# Estimates from a network trained on simulations for materials that may not exist (not simulated directly)

ML-r2SCAN meta-GGA predicts that intermetallic Au9InSn2 in No. 123 has an RMS Fermi velocity of 10.0 ×10⁵ m/s.